ML-DFT (r2SCAN) predicts that PdGeTe (P2_1/c) has an ε2^inter(0.75 eV) of 18.2.
ML-DFT (r2SCAN) gives NbCu2Hg6 (Immm) an ε2^inter(0.75 eV) of 48.9.
ML-DFT (r2SCAN) gives Sr6La4Cu15Ni3Pd2 (P23) an ε2^inter(0.75 eV) of 48.0.
ML-r2SCAN+rVV10 predicts that La4GeTeSe2 (P2/m) has an ε2^inter(0.75 eV) of 5.09.
ML-DFT (r2SCAN) gives HfTa2W3N3 (Pmmn) an ε2^inter(0.75 eV) of 25.4.
ML-r2SCAN+rVV10 predicts that CeBiTe (Pnma) has an ε2^inter(0.75 eV) of 19.6.
ML-DFT (r2SCAN) predicts that La2AlPt5 (I4/mmm) has an ε2^inter(0.75 eV) of 28.6.
ML-DFT (r2SCAN) gives LiHf6InBiAs6 (Cmmm) an ε2^inter(0.75 eV) of 28.6.
ML-DFT (r2SCAN) predicts that Si3Rh5P2 (P4/mbm) has an ε2^inter(0.75 eV) of 25.9.
ML-DFT (r2SCAN) predicts that YNb3CrSi4 (P1) has an ε2^inter(0.75 eV) of 39.5.
ML-DFT (r2SCAN) gives W5AuBi (P3m1) an ε2^inter(0.75 eV) of 42.1.
ML-DFT (r2SCAN) predicts that Ca5Mg4 (C2/m) has an ε2^inter(0.75 eV) of 40.8.